Values estimated by a neural network for possibly hypothetical materials:

BaBe₂ in P6/mmm, No. 191 by ML-r2SCAN+rVV10 → estimated VBM–CBM gap 0.00 eV
ZrS₂C₄ in Ibam, No. 72 by ML-PBEsol → B_0 73 GPa
Hf5Sn3B in P63/mcm, (0001) surface by ML-r²SCAN → WF 3.50 eV
Cu₂SnSiSe₄ in Pmn2₁, No. 31, V_Sn, optimal growth conditions for forming the defect by ML-r2SCAN with HSE06 band edges (remark: further charges may be stable) → E_form (E_F at midgap) 0.38 eV